Formula	Space group	Functional	ΔE_f [eV atom⁻¹]
tetragonal Sr₃Hg₂	P4/mbm	ML-r²SCAN	-0.45
Hf3Zr2NbGa2P	P-62m	ML-GGA-PBEsol	-0.67
trigonal RbW₂O₂N₃	P321	ML-HSEsol	-1.08
Ga3Cu4Ni6	P4/nmm	ML-r²SCAN	-0.18
tetragonal ScCu₂La₂	I4/mmm	ML-r²SCAN	-0.10
tetragonal Rb₂K₂OCl₂	I4/mmm	ML-r2SCAN+rVV10	-1.84
tetragonal ZrAsTe	P4/nmm	ML-r²SCAN	-0.96
tetragonal Sr₃Ag₁₀S₂F₄	I4/mmm	ML-r²SCAN	-1.39